ML estimates for real and hypothetical materials.

ML-r²SCAN gives Sc4PS3 [#221] an ε″ (interband, 1.25 eV) of 1.89.
ML-r²SCAN gives GaAu2BiGe [#148] an ε″ (interband, 1.25 eV) of 45.2.